Estimated by a model fitted to DFT

Q: What does ML-HSE06 give for Ag interstitial in the +1 charge state in tetragonal ZrO2?
A: The migration barrier is 1.49 eV.

Q: What does ML-predicted HSE06 give for Be migration by the interstitial mechanism in YOF (R-3m) (rhombohedral, charge +2)?
A: The migration barrier is 1.19 eV.

Task: estimate the ML-r2SCAN result for interstitially diffusing Sn [0] in SiC (F-43m) (3C).
Answer: migration barrier 2.68 eV

Task: estimate the ML-estimated HSE06 result for S migration by the vacancy mechanism in CaF2 (Fm-3m) (fluorite-type, on F's site, paired with a vacancy of F, charge -2).
Answer: activation energy for migration 3.45 eV